Learned estimates of DFT results for real and hypothetical materials (not first-principles results).

ML-HSE06 run on F₁₀NbRbSi (space group C2/m, monoclinic) finished: estimated smallest direct gap = 7.2 eV